Estimates for ideal, clean interfaces

[estimated r2SCAN+rVV10] MgAl2Se4 (0001) covered by CuBr (111)A: separation work = 0.28 J/m²
[estimated r2SCAN+rVV10] P63/mmc MoSe2(0001) on Pm-3m Mg3NF3(100): separation work = 0.42 J/m²
[estimated r2SCAN+rVV10] P-3m1 Ta2C(0001) on R-3m Bi2Se3(0001) (remark: this method failed a lab check: work of separation): separation work = 2.67 J/m²
[estimated r2SCAN+rVV10] NdB6 (111) covered by LaSn3 (111): separation work = 1.18 J/m²
[estimated r2SCAN+rVV10] Mg (0001) covered by YB12 (111): separation work = 4.1 J/m²
[estimated r2SCAN+rVV10] P6/mmm YCu5(10-10) on Pnma Ca2Ge(001) (remark: this method failed a lab check: work of separation): separation work = 1.66 J/m²
[estimated r2SCAN+rVV10] NiTe2 (0001) covered by YZn (111): separation work = 2.3 J/m²
[estimated r2SCAN+rVV10] HfN (100) covered by Ti2O3 (11-20): separation work = 1.79 J/m²
[estimated r2SCAN+rVV10] ScB2 (11-20) covered by Pt2Si (112): separation work = 3.72 J/m²
[estimated r2SCAN+rVV10] Cd (0001)/Zr-terminated orthorhombic perovskite-type SrZrO3 (101) (remark: this method failed a lab check: a work of adhesion's change between two substrates): ideal work of separation (W_sep) = 0.64 J/m²
[estimated r2SCAN+rVV10] AlO2H (100) covered by KN3 (112): separation work = 0.43 J/m²
[estimated r2SCAN+rVV10] ZrSiO4 (100) covered by InGaSb2 (100) [zincblende (110)]: separation work = 0.42 J/m²
[estimated r2SCAN+rVV10] cubic NbN (100) covered by SrGa4 (103): separation work = 1.22 J/m²
[estimated r2SCAN+rVV10] BeO (11-20) covered by YSe (100) (remark: this method failed a lab check: work of separation): separation work = 0.44 J/m²
[estimated r2SCAN+rVV10] Cu2CdGeTe4 (001) covered by LaZn (100) (remark: this method failed a lab check: work of separation): separation work = 2.13 J/m²
[estimated r2SCAN+rVV10] R-3m PtTe(0001) on I4/mmm Cs2HgO2(101) (remark: this method failed a lab check: work of separation): separation work = 0.29 J/m²